Machine-learning estimates (not simulated directly)

Compound, Space group, Functional, Electronic permittivity
Rb3Ga2S2Cl4, "C2/m, no. 12", ML-HSEsol, 2.88
Tl2CuPdF6, I4/mmm, ML-r2SCAN, 4.30